{"formula": "BaNi2(AsO4)2", "sg": "#58", "xc": "ML-r2SCAN+U", "elastic shear modulus [GPa]": 44.8}
{"formula": "La6V6Cu6Bi2O27", "sg": "#13", "xc": "ML-r2SCAN+U and HSE06", "high-frequency dielectric constant": 5.98}
{"formula": "GeRu2O7", "sg": "#11", "xc": "ML-r2SCAN+rVV10", "formation energy [eV per atom]": -1.25}
{"formula": "AgB2I3F5", "sg": "P21/c", "case": "interstitial H", "xc": "an ML model of the study of a defect (r2SCAN, against HSE06's band edges)", "remark": "further charges may be stable", "defect formation energy E_f (EF at midgap, most favorable chemical potentials) [eV]": 1.24}
{"formula": "indium niobate (011) surface", "sg": "#14", "xc": "ML-r2SCAN meta-GGA", "VBM depth below vacuum [eV]": 7.71}
{"formula": "amorphous In53Sn31W16 oxide", "xc": "ML-r2SCAN meta-GGA", "remark": "a learned potential made the glass", "low-frequency dielectric constant": 15.9}
{"formula": "Tm3Fe2Co2B6Rh9", "sg": "#5", "xc": "ML-r2SCAN meta-GGA", "bulk modulus [GPa]": 208}
{"formula": "Rb2PbS2", "sg": "P-1", "case": "(011) surface", "xc": "ML-r2SCAN meta-GGA", "VBM depth below vacuum [eV]": 3.59}
{"formula": "R-3m KLaTe2(10-14) on P21/c Ag2SiS3(001)", "xc": "ML-r2SCAN+rVV10 with HSE06 band edges", "valence band offset of the film with respect to the substrate [eV]": 0.61}
{"formula": "Cu2BeSiS4", "sg": "#82", "case": "temperature: 300", "xc": "ML-r2SCAN+rVV10", "isotropic average of the lattice thermal conductivity tensor at 300 K without isotopic disorder (phonon Boltzmann equation, r2SCAN meta-GGA) [W/mK]": 8.9}
{"formula": "monolayer PdSe2 on NiAl(110)", "xc": "ML-r2SCAN+rVV10", "unrelaxed work of adhesion [J m-2]": 2.63}
{"formula": "LiDySb2Te5 (101) surface", "sg": "#62", "xc": "ML-r2SCAN+rVV10", "surface energy γ [J m-2]": 0.39}
{"formula": "KY5(O2)3", "sg": "#38", "xc": "ML-DD-r2SCANH", "estimated energy gap [eV]": 0.58}
{"formula": "VH2(110) on a cubic C(100) substrate", "xc": "ML-r2SCAN+rVV10 with HSE06 band edges", "remark": "this method failed a lab check", "electron Schottky barrier [eV]": 4.32}
{"formula": "C11H12N4O", "sg": "#2", "xc": "ML-r2SCAN meta-GGA", "electron effective mass m* [m₀]": 5.9}
{"formula": "C7TiO16 (111) surface", "sg": "#2", "xc": "ML-r2SCAN meta-GGA", "VBM depth below vacuum [eV]": 8.16}
{"formula": "La3TaO7", "sg": "P4", "xc": "ML-r2SCAN meta-GGA", "electron effective mass m* [m₀]": 2.27}
{"formula": "Nb6O (niobium oxide)", "sg": "#12", "case": "neutral O vacancy, at the O-rich extreme", "xc": "ML-r2SCAN meta-GGA", "E_f [eV]": 5.07}
{"formula": "Ac(HCO2)3", "sg": "#52", "xc": "ML-r2SCAN meta-GGA", "bulk modulus [GPa]": 47.2}
{"formula": "body-centered cubic niobium", "case": "isolated Se impurity", "xc": "ML-r2SCAN meta-GGA", "solution energy relative to the elemental solute [eV]": -0.81}
{"formula": "Ba0.5Sr0.5Zr0.25Sn0.75O3/NaNbO3 heterostructure, pseudomorphic on NaTaO3(001)", "xc": "an ML model of a dielectric-dependent hybrid + SOC", "remark": "this method failed a lab check", "conduction band offset of the second layer with respect to the first layer [eV]": -1.71}
{"formula": "Mg-Mn-Pd compound Mg3Mn2Pd3", "sg": "#71", "xc": "ML-r2SCAN meta-GGA", "plasma frequency [eV]": 4.28}
{"formula": "Sn2Ge2O4(OH)F7", "sg": "#11", "xc": "ML-r2SCAN meta-GGA", "elastic shear modulus [GPa]": 38.4}
{"formula": "ScVB4 (scandium vanadium boride)", "sg": "#191", "case": "(10-12) facet", "xc": "an ML model of the study of adsorption in HSE06+D4 (starting from r2SCAN's structures)", "energy change on nitrogen adsorption using the HSE06 hybrid functional with Grimme's D4 dispersion [eV]": -1.89}
{"formula": "Fm-3m NaCl(100) on Fd-3m Ag2MoO4(110)", "xc": "ML-r2SCAN+rVV10", "remark": "this method failed a lab check", "work of separation (WoS) [J m-2]": 0.46}
{"formula": "Sr3Al2Si3O12", "sg": "Ia-3d", "case": "Mg on Al's site", "xc": "ML-DD-RSH-CAM", "remark": "further charges may be stable", "(0/-) defect level above the top of the valence band [eV]": 2.10}
{"formula": "interface between LaH2 and c-BN(110)", "xc": "ML-r2SCAN meta-GGA", "interface energy [J m-2]": 2.67}
{"formula": "C7H14O2Br2", "sg": "#1", "xc": "ML-r2SCAN+rVV10", "electron effective mass m* [m₀]": 3.4}
{"formula": "monolayer WSSe (S side down) on NbSe2", "xc": "ML-r2SCAN+rVV10", "unrelaxed work of adhesion [J m-2]": 0.30}
{"formula": "Mg3Sr3Bi2N2 (magnesium strontium bismuth nitride)", "sg": "#194", "xc": "ML-r2SCAN+rVV10", "formation energy [eV per atom]": -0.92}
{"formula": "interface between Au2Ga and Si(110), with Pd segregation", "xc": "ML-r2SCAN meta-GGA", "interface energy [J m-2]": 0.17}
{"formula": "Sr2PtBON (102) surface", "sg": "#129", "xc": "ML-RPBE", "E_ads of NH2 (RPBE) [eV]": -0.37}